At the ML-r2SCAN+rVV10 level, K2PdF5 (C2/m) shows a predicted band gap of 1.04 eV.